Surrogate-model predictions

When a cubic PdSb2(110)/tetragonal Ni3P(100) junction is calculated with ML-r2SCAN+rVV10, the W_sep is 2.34 J m-2.

When a cubic Ti3AlN(100)/cubic SrF2(111) junction is calculated with ML-r2SCAN+rVV10 (remark: this method failed a lab check: work of separation), the W_sep is 0.64 J m-2.

When a hexagonal Ti(0001)/orthorhombic K2PtS2(001) junction is calculated with ML-r2SCAN+rVV10 (remark: this method failed a lab check: work of separation), the W_sep is 0.39 J m-2.

We ran ML-r2SCAN+rVV10 on a rhombohedral SrCN2(01-12)/cubic PtP2(110) junction and found that its W_sep is 0.88 J m-2.

When a triclinic Bi4O7(010)/rhombohedral MgAl2Se4(0001) junction is calculated with ML-r2SCAN+rVV10, the W_sep is 0.22 J m-2.

When Be(0001) on Si3N4(10−10) (α-silicon nitride structure) is calculated with ML-r2SCAN+rVV10 (remark: this method failed its lab check), the W_sep is 2.43 J m-2.

We ran ML-r2SCAN+rVV10 on the baryte-type BaSO4(100)–CoAl(110) interface (remark: this method failed a lab check: a work of adhesion's change between two substrates) and found that its W_sep is 0.5 J m-2.

We ran ML-r2SCAN+rVV10 on a hexagonal Zr(10-11)/orthorhombic BiInO3(010) junction (remark: this method failed a lab check: work of separation) and found that its W_sep is 4.68 J m-2.

When a hexagonal Cd(0001)/orthorhombic CoB(210) junction is calculated with ML-r2SCAN+rVV10, the W_sep is 1.85 J m-2.

When a cubic LiBr(110)/tetragonal CdZnTe2(100) [zincblende (110)] junction is calculated with ML-r2SCAN+rVV10, the W_sep is 0.22 J m-2.

When an orthorhombic GdAlO3(100)/SiC(110) [F-43m] junction is calculated with ML-r2SCAN+rVV10, the W_sep is 3.13 J m-2.

We ran ML-r2SCAN+rVV10 on a hexagonal Hf5Ge3(10-10)/cubic BeS(110) junction (remark: this method failed a lab check: work of separation) and found that its W_sep is 1.56 J m-2.

When a cubic Li(100)/tetragonal V3S(110) junction is calculated with ML-r2SCAN+rVV10, the W_sep is 1.56 J m-2.

We ran ML-r2SCAN+rVV10 on P4/mmm MnAl(201) on Pnma PtGe(001) and found that its W_sep is 2.82 J m-2.

We ran ML-r2SCAN+rVV10 on an orthorhombic Zr3AlN(001)/tetragonal Cu2CdSiTe4(103) junction (remark: this method failed a lab check: work of separation) and found that its W_sep is 2.18 J m-2.

When a hexagonal InGaO3(0001)/tetragonal BaMoO4(001) junction is calculated with ML-r2SCAN+rVV10, the W_sep is 0.54 J m-2.

When Ibam Ti6Ge5(010) on Fd-3m Ge(100) is calculated with ML-r2SCAN+rVV10 (remark: this method failed a lab check: work of separation), the W_sep is 2.1 J m-2.

We ran ML-r2SCAN+rVV10 on Cr(110) on WSi-ended W5Si3(110) (W5Si3 structure) (remark: this method has passed no lab check, and failed one on pairs that react) and found that its W_sep is 4.61 J m-2.

We ran ML-r2SCAN+rVV10 on a cubic ScSe(100)/cubic HfN(100) junction and found that its W_sep is 0.89 J m-2.

When a tetragonal BaHI(001)/cubic BaSe(100) junction is calculated with ML-r2SCAN+rVV10, the W_sep is 0.34 J m-2.

When Cmcm Zr3AlN(001) on Pa-3 PdAs2(100) is calculated with ML-r2SCAN+rVV10, the W_sep is 2.95 J m-2.

When a cubic Pt(110)/orthorhombic PtO2(100) junction is calculated with ML-r2SCAN+rVV10 (remark: this method failed a lab check: work of separation), the W_sep is 2.79 J m-2.

We ran ML-r2SCAN+rVV10 on a cubic Co2MnSn(100)/cubic KZnF3(100) junction (remark: this method failed a lab check: work of separation) and found that its W_sep is 1.64 J m-2.

We ran ML-r2SCAN+rVV10 on a cubic RuAl(110)/cubic MgRh2O4(110) junction (remark: this method failed a lab check: work of separation) and found that its W_sep is 3.42 J m-2.